Properties predicted by machine learning for possibly hypothetical materials

ML-HSE06 run on cesium ditungstate [No. 14] finished: high-frequency relative permittivity = 3.6
ML-r2SCAN run on hafnium silicate with an Y3Pt metal gate (remark: a learned potential made the glass; this method failed a lab check) finished: metal gate effective work function = 3.7 eV